Pb$_{3}$(PO$_{4}$)$_{2}$ (lead orthophosphate) in #143 was studied in ML-HSE06, where its electronic permittivity equals 3.62. Pmc2$_{1}$ AlInN$_{2}$(010) [wurtzite (10-10)] on I4/mmm Ca$_{4}$Sb$_{2}$O(001) was studied in ML-r2SCAN+rVV10 with HSE06 band edges, where its valence offset (film less substrate) equals -1.68 eV.